Machine-learning estimates, not calculations

With ML-predicted r²SCAN+rVV10, we obtain for the Al(111)–Al-terminated Ta2AlC(0001) (211 MAX structure) interface (remark: this method has passed no lab check, and failed one on pairs that react) a work of separation of 2.37 J/m².
Calculations on chalcopyrite CaGeN2(001) with a cubic GaAs(110) overlayer with ML-predicted r²SCAN+rVV10 yield a work of separation of 1.18 J/m².
Calculations on cubic ZnSe(111)B with an orthorhombic BaCl2(001) overlayer with ML-predicted r²SCAN+rVV10 yield a work of separation of 0.63 J/m².
Calculations on the Pt(111)–CeO2(110) (fluorite structure) interface with ML-predicted r²SCAN+rVV10 (remark: this method failed a lab check: a work of adhesion's change between two substrates) yield a work of separation of 1.27 J/m².
With ML-predicted r²SCAN+rVV10, we obtain for delafossite PtCoO2(0001) with a tetragonal TiAl(101) overlayer a work of separation of 7.37 J/m².
With ML-predicted r²SCAN+rVV10, we obtain for cubic Cu3NbSe4(110) with a L12 VIr3(110) overlayer (remark: this method failed a lab check: work of separation) a work of separation of 2.46 J/m².
Calculations on cubic YPd3(100) with a hexagonal MnAs(10-10) overlayer with ML-predicted r²SCAN+rVV10 yield a work of separation of 2.44 J/m².
Calculations on cubic Cs2PbCl6(100) with an orthorhombic GeAsSe(001) overlayer with ML-predicted r²SCAN+rVV10 yield a work of separation of 0.13 J/m².
Calculations on cubic Ge(110) with a tetragonal Ca2ZnN2(110) overlayer with ML-predicted r²SCAN+rVV10 yield a work of separation of 1.4 J/m².
With ML-predicted r²SCAN+rVV10, we obtain for cubic Li2Se(110) with an orthorhombic Ag2SeO4(011) overlayer a work of separation of 1.22 J/m².
Calculations on tetragonal CuAlS2(101) with a rhombohedral PdCoO2(01-12) overlayer with ML-predicted r²SCAN+rVV10 (remark: this method failed a lab check: work of separation) yield a work of separation of 0.86 J/m².
With ML-predicted r²SCAN+rVV10, we obtain for rhombohedral KLuS2(0001) with a 4H-CdBr2(0001) overlayer a work of separation of 0.27 J/m².
With ML-predicted r²SCAN+rVV10, we obtain for hexagonal Ru7B3(0001) with a B2 TbMg(100) overlayer a work of separation of 4.36 J/m².
Calculations on F-43m AlSb(100) on Pm-3m BaZrO3(100) with ML-predicted r²SCAN+rVV10 yield a work of separation of 1.64 J/m².
Calculations on monoclinic ScAl3N4(010) [wurtzite (11-20)] with a tetragonal La2Pd2O5(100) overlayer with ML-predicted r²SCAN+rVV10 yield a work of separation of 1.28 J/m².
Calculations on tetragonal MoO2(101) with a tetragonal TiH2(112) overlayer with ML-predicted r²SCAN+rVV10 yield a work of separation of 2.35 J/m².
Calculations on β′-TaRu(111) with an orthorhombic YGe3(021) overlayer with ML-predicted r²SCAN+rVV10 yield a work of separation of 3.61 J/m².
Calculations on Pm-3m Pd3Sn(100) on P4/mmm CuAu(001) with ML-predicted r²SCAN+rVV10 yield a work of separation of 4.4 J/m².
Calculations on tetragonal MoSi2(110) with a hexagonal Nb2AlC(0001) overlayer with ML-predicted r²SCAN+rVV10 yield a work of separation of 5.12 J/m².
With ML-predicted r²SCAN+rVV10, we obtain for Pm-3m MgAg(110) on P-1 Nb2Se9(001) (remark: this method failed a lab check: work of separation) a work of separation of 1.14 J/m².
With ML-predicted r²SCAN+rVV10, we obtain for bcc Li(111) with a tetragonal Ba2Nb5O9(001) overlayer a work of separation of 2 J/m².
Calculations on cubic ZrC(100) with a monoclinic CoGe(110) overlayer with ML-predicted r²SCAN+rVV10 yield a work of separation of 2.55 J/m².
Calculations on P63/mmc Nb2AlC(0001) on F-43m TmNiSb(110) with ML-predicted r²SCAN+rVV10 (remark: this method failed a lab check: work of separation) yield a work of separation of 3.28 J/m².
Calculations on cubic ZnAl2O4(110) with a tetragonal InGaAs2(100) [zincblende (110)] overlayer with ML-predicted r²SCAN+rVV10 yield a work of separation of 1.15 J/m².